Within ML-r2SCAN+rVV10, CsCl-type NdZn (110) on cubic InSb (110) (remark: this method failed a lab check) is found to have a work of separation of 1.55 J/m².
Within ML-r2SCAN, a neutral Te vacancy in Ga2GeTe3 in R3m (Te-rich) is found to have a formation energy of 2.11 eV.
PdSi₂₉N₄₀ in P1 was studied in ML-r2SCAN, where its hole mass equals 4.5 m_e.
CdTi₃(BO₃)₄ in R32 was studied in ML-HSE06, where its predicted band gap equals 1.58 eV.
Mo as a dilute alloying solute in niobium was studied in ML-r2SCAN, where its heat of solution from its element equals -0.27 eV.
The (001) surface of SrGa2Si4 in Fddd was studied in ML-r2SCAN, where its work function equals 3.84 eV.
Within ML-r2SCAN, CaInF5 in P212121 is found to have a hole mass of 17.7 m_e.
Within ML-r2SCAN+rVV10 with HSE06 band edges, I41md TaP(001) on P63mc AlN(0001)A, fit 3 (remark: this method failed a lab check) is found to have an electron barrier of 2.69 eV.
the junction between SrₓPb₁₋ₓHfO₃ (x = 0.5) and LaInₓLu₁₋ₓO₃ (x = 0.5) on a (001) SrSnO₃ substrate was studied in an ML model of a dielectric-dependent hybrid + spin-orbit coupling (remark: this method failed a lab check), where its hole barrier from the first layer into the second equals 0.43 eV.
Within an ML model of a dielectric-dependent hybrid + spin-orbit coupling, the junction between β-AlₓIn₁₋ₓGaO₃ (x = 0.5) and β-(InₓGa₁₋ₓ)₂O₃ (x = 0.25) on a (010) β-Al₀.₂₅Ga₁.₇₅O₃ substrate (remark: this method failed a lab check) is found to have an electron barrier from the first layer into the second of -0.38 eV.
Within ML-r2SCAN, Pd₂AuIn₄ in R3̄m is found to have a formation energy of -0.42 eV per atom.
Al(001) on ZrO2(001) (tetragonal zirconia structure) was studied in ML-r2SCAN+rVV10 (remark: this method failed a lab check), where its work of separation equals 1.20 J/m².